Estimates, from a fitted model

For each compound: ML-estimated energy gap [eV]; ML-estimated total thermal conductivity [W/(m K)]; ML-estimated melting point [K]; ML-estimated bulk modulus [GPa]; ML-estimated highest phonon frequency ω_max [cm⁻¹]
CuGa0.9In0.1S2 | 2.33 4.4 1433 87 373
Zn$_{0.99}$Be$_{0.11}$Ga$_{1.8}$Ge$_{0.1}$O$_{4}$ | 4.61 7.6 1865 178 772
Cu$_{2.05}$Mn$_{0.98}$Sn$_{0.9702}$Ge$_{0.0198}$Se$_{4}$ | 1.23 2.2 1035 57 249
B$_{4}$Si$_{0.04}$C$_{0.96}$ | 1.70 80 2622 235 1603
Co$_{4}$TaPrCa$_{6}$O$_{16}$ | 1.81 2.3 1866 149 757
GaSb0.9887N0.0113 | 0.59 16 939 57 284
Y$_{2}$Br$_{4}$O$_{13}$ | 5.32 1.9 769 35.8 880
NaGaSnTe4 | 1.10 0.9 804 17.1 233
LiTa$_{0.36}$Nb$_{0.64}$O$_{3}$ | 3.94 3.5 1597 126 883
Bi$_{4}$Hg$_{3}$InCsS$_{11}$ | 1.62 0.43 979 36.0 327
Yb$_{3}$KP$_{2}$S$_{10}$ | 2.10 1.2 1300 38.4 555
Pb$_{5}$Mn$_{4}$Y$_{8}$O$_{21}$ | 2.13 1.8 1738 105 652
CoCsAsS$_{4}$ | 1.72 1.2 902 18.9 459
Sb$_{0.18}$As$_{0.82}$Al | 1.79 21 1707 71 382
NbSrNS$_{2}$ | 1.27 2.0 1541 81 677
Ni$_{3}$Ga$_{3}$Hf$_{3}$S$_{3}$O$_{4}$ | 1.32 4.4 1499 111 568
ZnHg$_{3}$Te$_{2}$F$_{4}$ | 2.33 0.71 846 41.4 393
Al$_{2}$FeSe$_{4}$ | 1.93 2.9 1433 40.6 410
SBr4 | 2.40 1.0 308 8.6 414
Sc$_{2}$HgTe$_{4}$ | 0.45 0.9 1281 40.7 236
Na$_{0.4}$Ag$_{0.6}$LaGeSe$_{4}$ | 1.93 0.55 1156 43.1 298
K$_{3}$BAs$_{2}$ | 1.96 1.6 872 16.5 1010
BaLi$_{0.4}$Na$_{1.6}$SnS$_{4}$ | 3.06 1.2 1233 31.2 399
RbTbCdTe3 | 1.76 0.76 1303 21.2 167